Estimated by a model fitted to DFT

| Compound | Functional | Remark | W$_{sep}$ [J/m²] |
|---|---|---|---|
| cubic Pd$_{3}$Sn(100) covered by tetragonal titanium trialuminide (001) | ML-predicted r2SCAN+rVV10 | - | 5.3 |
| tetragonal zinc cyanamide (110) covered by tetragonal barium titanate (110) | ML-predicted r2SCAN+rVV10 | - | 0.88 |
| fluorite calcium fluoride (110) covered by AlB2-type yttrium disilicide (10$\bar{1}$1) | ML-predicted r2SCAN+rVV10 | this method failed a lab check: work of separation | 0.68 |
| palladium(111) on a rock salt-type potassium bromide (110) substrate | ML-predicted r2SCAN+rVV10 | this method failed a lab check: a work of adhesion's change between two substrates | 0.63 |